# Values estimated by a neural network for materials that may not exist (not simulated directly)

We ran ML-r²SCAN+rVV10 on a film of YMg(110) on Cs2ZrCl6(100) (remark: this method failed a lab check) and found that its work of separation is 0.23 J m-2. We ran ML-HSE06 on Zr3PdO4S4 [#99] and found that its formation energy is -2.19 eV per atom. We ran ML-r²SCAN on Sr14In15B5Se4 [#143] and found that its bulk modulus is 38.6 GPa. We ran ML-r²SCAN+U+rVV10 on ZrTi2O5 [C2/c] and found that its CBM effective mass is 2.35 m0.